ML-r2SCAN with HSE06 band edges predicts that Cl on O's site in YVO4 in I41/amd (in the growth that favours it most) (remark: further charges may be stable) has a formation energy with the Fermi level at midgap of 1.10 eV.

ML-r2SCAN+rVV10 with HSE06 band edges gives the S<sub>Se</sub> defect in orthorhombic Cd4 S3 Se1 in Pmn2<sub>1</sub> (under the most favorable growth conditions for the defect) (remark: further charges may be stable) a formation energy with the Fermi level at midgap of -0.04 eV.

ML-r2SCAN with HSE06 band edges predicts that the O<sub>i</sub> defect in monoclinic Nd4 O9 Sr3 in Cc (under the most favorable growth conditions for the defect) (remark: further charges may be stable) has a formation energy with the Fermi level at midgap of 0.41 eV.

ML-r2SCAN with HSE06 band edges gives the F<sub>Te</sub> defect in trigonal Bi2 Te9 Tm4 in P-3c1 (under the most favorable growth conditions for the defect) (remark: further charges may be stable) a formation energy with the Fermi level at midgap of 1.57 eV.

ML-r2SCAN with HSE06 band edges gives the As<sub>Fr</sub> defect in triclinic Bi3 Fr5 Pt1 Sr3 in P-1 (under the most favorable growth conditions for the defect) (remark: further charges may be stable) a formation energy with the Fermi level at midgap of 1.41 eV.

an ML model of the study of a defect (r2SCAN, against HSE06's band edges) predicts that the H<sub>i</sub> defect in orthorhombic B3 Si1 in Imma (remark: further charges may be stable) has a formation energy of the defect with the Fermi level at mid-gap, under growth conditions that favour it of 1.29 eV.

ML-r2SCAN+rVV10 with HSE06 band edges gives the Mg<sub>Al</sub> defect in rhombohedral Al1 As1 Hg1 Se1 in R3m (under the most favorable growth conditions for the defect) (remark: further charges may be stable) a formation energy with the Fermi level at midgap of 1.34 eV.

ML-r2SCAN+rVV10 with HSE06 band edges predicts that the W<sub>Nb</sub> defect in orthorhombic Ag3 Nb1 S2 Se2 in Cmm2 (under the most favorable growth conditions for the defect) (remark: further charges may be stable) has a formation energy with the Fermi level at midgap of 1.85 eV.

an ML model of the study of a defect (r2SCAN, against HSE06's band edges, with one trapped carrier's self-interaction removed) predicts that interstitial Li in ZrSiO4 in I41/amd (remark: further charges may be stable) has a formation energy of the defect with the Fermi level at mid-gap, under growth conditions that favour it of -0.05 eV.

an ML model of the study of a defect (r2SCAN, against HSE06's band edges) predicts that Si on P's site in In3AlP4 in P-43m (remark: further charges may be stable) has a formation energy of the defect with the Fermi level at mid-gap, under growth conditions that favour it of 1.01 eV.

ML-r2SCAN with HSE06 band edges predicts that Y on Mg's site in Mg2HfO4 in C2/m (in the growth that favours it most) (remark: further charges may be stable) has a formation energy with the Fermi level at midgap of -0.68 eV.

ML-r2SCAN with HSE06 band edges predicts that the S<sub>N</sub> defect in rhombohedral B4 N1 in R-3m (under the most favorable growth conditions for the defect) (remark: further charges may be stable) has a formation energy with the Fermi level at midgap of 1.73 eV.

an ML model of the study of a defect (r2SCAN, against HSE06's band edges, with one trapped carrier's self-interaction removed) predicts that the Er<sub>Ga</sub> defect in rhombohedral Al1 Ga1 S2 in R3m (remark: further charges may be stable) has a formation energy of the defect with the Fermi level at mid-gap, under growth conditions that favour it of 1.78 eV.

ML-r2SCAN with HSE06 band edges predicts that Si on P's site in BaPt2P3 in P21/c (in the growth that favours it most) (remark: further charges may be stable) has a formation energy with the Fermi level at midgap of 0.67 eV.

ML-r2SCAN with HSE06 band edges gives the H<sub>i</sub> defect in orthorhombic Al4 Sb2 Te3 in Imm2 (under the most favorable growth conditions for the defect) (remark: further charges may be stable) a formation energy with the Fermi level at midgap of 1.26 eV.

ML-r2SCAN with HSE06 band edges gives the S<sub>i</sub> defect in orthorhombic Dy2 S4 Zn1 in Pnma (under the most favorable growth conditions for the defect) (remark: further charges may be stable) a formation energy with the Fermi level at midgap of 0.88 eV.